Surrogate-model predictions

When a pair made of an interstitial F atom and a Zr-site vacancy in monoclinic zirconium(IV) oxide (No. 14) is calculated with surrogate DFT-HSE06, the Eb (> 0 is attractive) for V_Zr^2- + F_i^- ⇌ (V_Zr-F_i)^3- is 1.5 eV.
When Ge interstitial migration in diamond-cubic elemental silicon (q = -2) is calculated with surrogate DFT-r2SCAN, the migration barrier is 0.81 eV.
When Y migration by the vacancy mechanism in ZnS (F-43m) (zinc-blende, on Zn's site, paired with a vacancy of Zn, charge -1) is calculated with estimated DFT-r2SCAN, the migration barrier is 1.58 eV.
We ran estimated DFT-HSE06 on Ca on Zn's site next to Hf on Zn's site in InGaZnO4 (P2/m) (an ordered alloy) and found that its Eb (> 0 is attractive) for Ca_Zn^0 + Hf_Zn^2+ ⇌ (Ca_Zn-Hf_Zn)^2+ is 0.16 eV.
When a pair made of an interstitial F atom and a N substitutional in diamond-cubic germanium (No. 227) is calculated with surrogate DFT-HSE06 (remark: shallow levels aren't counted), the (2−/0) transition level above the valence band is 0.75 eV.
We ran ML-predicted DFT-HSE06 on B on In's site next to Mn on In's site in bixbyite In2O3 (Ia-3) (remark: shallow levels aren't counted) and found that its (+/2+) double donor level above the valence band is 0.74 eV.
We ran estimated DFT-HSE06 on a pair made of an interstitial F atom and Mg at the In position in ZB indium monophosphide and found that its Eb (> 0 is attractive) for Mg_In^- + F_i^- ⇌ (Mg_In-F_i)^2- is -0.13 eV.
When a pair made of In at the Mg position and As at the O position in periclase (magnesium monoxide) is calculated with ML-predicted DFT-HSE06, the Eb (> 0 is attractive) for As_O^2+ + In_Mg^+ ⇌ (As_O-In_Mg)^3+ is -0.76 eV.
When a pair made of Lu at the Y position and B at the Y position in cubic yttrium sesquioxide (No. 206) is calculated with ML-predicted DFT-HSE06 (remark: shallow levels aren't counted), the (0/+) donor level above the valence band is 0.98 eV.
When a pair made of an interstitial H atom and an In substitutional in diamond (carbon) is calculated with surrogate DFT-HSE06, the Eb (> 0 is attractive) for In_C^- + H_i^+ ⇌ (In_C-H_i)^0 is 2.99 eV.
We ran surrogate DFT-r2SCAN on migration of the Bi_N–V_N pair in rock-salt zirconium(III) nitride and found that its migration barrier is 3.87 eV.
When Co interstitial migration in anatase titanium(IV) oxide (q = +1) is calculated with surrogate DFT-r2SCAN, the migration barrier is 0.88 eV.